Predictions of a model fitted to DFT for materials that may not exist (not calculations).

ML-r2SCAN+rVV10 with HSE06 band edges run on 1L h-BN contacted by Ag(100) (remark: this method failed a lab check) finished: ΦBn = 2.47 eV
ML-r2SCAN run on TiGe2O6 (space group C2/c) finished: static k value = 12.3
ML-r2SCAN with hybrid band edges run on La0.9Tb0.1O1.5/Ga2AsP (remark: a learned potential made the glass; this method failed a lab check; 4f levels left out) finished: CBO (La0.9Tb0.1O1.5 − Ga2AsP) = 1.47 eV
ML-r2SCAN+U and HSE06 run on Zn2MnSbO6 (space group P21/m) finished: static k value = 18.4
ML-r2SCAN run on Ca4CoNi2C5 (space group C2/m), Ca and Ni on each other's sites, charge: 0 finished: energy cost of swapping two nearby atoms = 3.75 eV
ML-r2SCAN with HSE06 band edges run on NbCo2Ga/GaN(000-1) (remark: this method failed a lab check) finished: ΦBn = 0.83 eV
ML-r2SCAN run on Cs2Ag2H8N2Cl7 (space group Pmmm) finished: bulk elastic modulus = 20.6 GPa
ML-r2SCAN+rVV10 with HSE06 band edges run on AgAlTe2 (space group I-42d), Al-on-Te antisite, in the growth that favours it most (remark: further charges may be stable) finished: E_form (EF at midgap) = 3.16 eV
ML-r2SCAN+rVV10 run on Ir(001) on N-ended Ta2N(−12−11) (ε-Fe2N structure) (remark: this method failed a lab check) finished: work of separation W_sep = 4.91 J/m²
ML-r2SCAN run on Li3Ag3P2S8 (space group P1) finished: hole effective mass mh* = 1.54 m0
ML-HSE06 with spin-orbit coupling where it matters, averaged at 300 K, over all directions run on KRbNa2AcBr7 (space group C2), carriers: holes finished: average hole effective mass (HSE06) = 5.2 m0
ML-r2SCAN+rVV10 run on a-Si0.195B0.585C0.22:H (18 at.% H, 2.377 g/cc) (remark: a learned potential made the glass) finished: Young's modulus = 224 GPa